Estimates, from a fitted model

For each compound: ML-estimated bandgap [eV]; ML-estimated heat conductivity [W m⁻¹ K⁻¹]
Ge0.4Sn0.6S, 1.32 0.93
SbNO, 2.59 5.9
CrSbS4, 1.01 2.43
Ti0.98Ta0.02O2, 3.25 6.6
Mn0.8Zn0.2GeN2, 2.69 10.3
InGdMg2S5 (space group Cmc2_1), 2.69 1.34
WNa3LiO5, 3.89 1.83
ZnNdCsSe3, 2.52 0.85
AgAsBi2Br2O11, 3.02 0.84
Ge0.1Pb0.85O0.9S0.15, 2.16 1.03
Yb2O2.4S0.6, 3.84 4.35
As2Ca0.2Cd2Cr0.8, 0.40 1.79
Na4CdSi2Se6, 2.67 0.60
Zn0.94In0.06S, 3.43 7.8
B3KP2S5Se5, 2.89 1.58
Rb0.86Cs0.14PbI3, 1.97 0.263